These calculated values have been blurred a little, so none is exact.

Applied to the Sn_Ga–V_In complex in ZnGaInO4 (P2/m, alloy in an ordered configuration) (remark: Sn_Ga–v_In(-2) can rearrange into a lower defect; Sn_Ga–v_In can rearrange into a lower defect), approximate PBE0 gives the E_bind for Sn_Ga^+ + V_In^3- ⇌ (Sn_Ga–V_In)^2- (> 0 is attractive) as about 0.79 eV.
Applied to the V_Ti–H_i complex in anatase TiO2 (I41/amd), approximate HSE06 gives the E_bind for V_Ti^4- + H_i^+ ⇌ (V_Ti–H_i)^3- (> 0 is attractive) as 0.7 eV.
For N on O's site next to Nb on Zr's site in monoclinic ZrO2 (P21/c), the approximate r2SCAN E_bind for N_O^- + Nb_Zr^- ⇌ (N_O–Nb_Zr)^2- (> 0 is attractive) is -0.23 eV.
Checked the approximate HSE06 E_bind for C_N^- + C_Si^2- ⇌ (C_N–C_Si)^3- (> 0 is attractive) for the C_N–C_Si complex in β-Si3N4 and got -0.32 eV.
The value we adopt for the approximate HSE06 E_bind for Fermi level at the conduction band minimum (> 0 is attractive) of Ca on Al's site next to Ge on Al's site in wurtzite AlN (P63mc) is about -0.1 eV.
Using approximate HSE06, we find that the E_bind for C_Ge^0 + C_Ge^0 + 3 e⁻ ⇌ (C_Ge–C_Ge)^3- (> 0 is attractive) for C on Ge's site next to C on Ge's site in diamond-cubic Ge (Fd-3m) is -0.5 eV.
